Machine-learning estimates, not calculations

P63/mmc Er(10-10) on I4/mmm HfH2(101) by surrogate r²SCAN+rVV10 → work of separation 2.44 J/m²
K(110) on NbB(010) (CrB structure) by surrogate r²SCAN+rVV10 (remark: this method has passed no lab check, and failed one on pairs that react) → work of separation 0.74 J/m²
P4/mmm CuAu(001) on I4/mmm WSi2(101) by surrogate r²SCAN+rVV10 → work of separation 3.54 J/m²
Au2O3(110)/LaAsTe(001) by surrogate r²SCAN+rVV10 → work of separation 3.14 J/m²
MgAl2O4(001)–CuPd(110) interface by surrogate r²SCAN+rVV10 (remark: this method failed a lab check: a work of adhesion's change between two substrates) → work of separation 0.93 J/m²
Fm-3m SrO(100) on C2/m ZnV2O6(10-1) by surrogate r²SCAN+rVV10 → work of separation 0.64 J/m²
Mo3Si(110)/ScPt(110) by surrogate r²SCAN+rVV10 → work of separation 3.25 J/m²
P63/mmc Ti3Al(0001) on P-6m2 WN(10-10) by surrogate r²SCAN+rVV10 → work of separation 3.95 J/m²
RuAl(110) on B-ended Mo2B(001) (CuAl2 structure) by surrogate r²SCAN+rVV10 (remark: this method has passed no lab check, and failed one on pairs that react) → work of separation 4.48 J/m²
AuZn(111)/LaMg(110) by surrogate r²SCAN+rVV10 → work of separation 2.65 J/m²
Ni2In3(01-11)/YPd3(100) by surrogate r²SCAN+rVV10 → work of separation 2.82 J/m²
α-silicon nitride-type Si3N4(10−10)–La(111) interface by surrogate r²SCAN+rVV10 (remark: this method failed its lab check) → work of separation 3.4 J/m²
P-6m2 WC(10-11) on Pm-3m ScAl3(111) by surrogate r²SCAN+rVV10 → work of separation 3.62 J/m²
Im-3m Na(111) on Pm-3m SrZrO3(100) by surrogate r²SCAN+rVV10 (remark: this method failed a lab check: work of separation) → work of separation 0.8 J/m²
ThTe(110)/TiN(100) by surrogate r²SCAN+rVV10 → work of separation 1.27 J/m²
TbZn(110)/In(110) by surrogate r²SCAN+rVV10 → work of separation 1.77 J/m²
P63/mmc Zn(0001) on Fd-3m ScNi2(111) by surrogate r²SCAN+rVV10 → work of separation 3.02 J/m²
BiOF(001)/LaBO3(101) by surrogate r²SCAN+rVV10 → work of separation 0.56 J/m²
P4/mmm FeNi(101) on P-3m1 Ho2O2Se(0001) by surrogate r²SCAN+rVV10 (remark: this method failed a lab check: work of separation) → work of separation 1.7 J/m²
KMgF3(100)/KNbO3(010) by surrogate r²SCAN+rVV10 → work of separation 0.81 J/m²
Pb(111) on RhSi(001) (FeSi structure) by surrogate r²SCAN+rVV10 (remark: this method has passed no lab check, and failed one on pairs that react) → work of separation 1.45 J/m²
P4/mbm Nb3B2(111) on Pnma BaI2(001) by surrogate r²SCAN+rVV10 (remark: this method failed a lab check: work of separation) → work of separation 1.03 J/m²
Y2Si2O7(110)–Tl(0001) interface by surrogate r²SCAN+rVV10 (remark: this method failed a lab check: a work of adhesion's change between two substrates) → work of separation 0.5 J/m²
Ge2Sb2Te5(0001)/Li2CeP2(0001) by surrogate r²SCAN+rVV10 → work of separation 0.43 J/m²